compound	symmetry	system	functional	remark	result
Si0.375Ge0.625/Al0.25Ga0.75As0.8125Sb0.1875 on Si0.03125Ge0.96875(001)	-	-	ML-HSE06+SOC	this method failed a lab check	barrier height for holes going from the first layer to the second layer 0.17 eV
C12H11N3O3 (2-11) surface	P-1, #2	from the bulk band edges	ML-r2SCAN+rVV10	-	E_vac − E_VBM 5.60 eV
CsReF8	P4/nmm, #129	-	ML-r2SCAN	-	mh* 24.4 m_0
ZnIn2HfO6	R-3, #148	-	ML-r2SCAN+U	-	mh* 2.27 m_0
LiSrAlF6	P-31c	at 300 K	ML-r2SCAN	-	κL (isotopically pure) 2.64 W/(m·K)
ZrScN2	R-3m	-	ML-PBEsol	-	electron-phonon resistivity at 300 K 10.1 μΩ·cm
ZnF2	P4_2/mnm, #136	H_i	ML-HSE06	further charges may be stable	trap level Et − Ev (0/1-) 5.57 eV
Ca2Mg3Rh	R-3m, #166	-	ML-r2SCAN	-	formation energy per atom -0.24 eV per atom